Ti8Au4Li in I4/mmm was studied in ML-r2SCAN, quasi-harmonic to first order, where its mean linear thermal expansion at 300 K by r2SCAN equals 10.2 10⁻⁶/K.
Within ML-r2SCAN meta-GGA, ZnCa3Sr4 in P4/mmm is found to have a mean linear thermal expansion at 300 K of 19.7 ppm/K.
Gd2Mn2O7 in I41/a was studied in ML-r2SCAN+U, where its mean linear thermal expansion at 300 K equals 7.8 ppm/K.
ZnSnO3 in Pnma was studied in ML-r2SCAN meta-GGA, where its mean linear thermal expansion at 300 K equals 8.1 ppm/K.
calcium tellurate (CaTeO4) in Pban was studied in ML-r2SCAN, quasi-harmonic to first order, where its mean linear thermal expansion at 300 K by r2SCAN equals 7.8 10⁻⁶/K.
Within ML-r2SCAN, quasi-harmonic to first order, FePd3Y4 in Pmm2 is found to have a mean linear thermal expansion at 300 K by r2SCAN of 11.5 10⁻⁶/K.
hafnium nitride (HfN) in Fm-3m was studied in ML-r2SCAN, quasi-harmonic to first order, where its mean linear thermal expansion at 300 K by r2SCAN equals 6.6 10⁻⁶/K.
copper zinc germanium sulfide (Cu2ZnGeS4) in I-42m was studied in ML-r2SCAN meta-GGA, where its mean linear thermal expansion at 300 K equals 9.9 ppm/K.
Within ML-r2SCAN, quasi-harmonic to first order, NaBaGe in Cmcm is found to have a mean linear thermal expansion at 300 K by r2SCAN of 27.2 10⁻⁶/K.
Within ML-r2SCAN, quasi-harmonic to first order, Na2GeO4 in Fd-3m is found to have a mean linear thermal expansion at 300 K by r2SCAN of 16.4 10⁻⁶/K.
AcSbOS2 in P4/nmm was studied in ML-r2SCAN, quasi-harmonic to first order, where its mean linear thermal expansion at 300 K by r2SCAN equals 16.6 10⁻⁶/K.
Hf6Cu3Si2BPt10Rh5 in I4mm was studied in ML-r2SCAN, quasi-harmonic to first order, where its mean linear thermal expansion at 300 K by r2SCAN equals 8.2 10⁻⁶/K.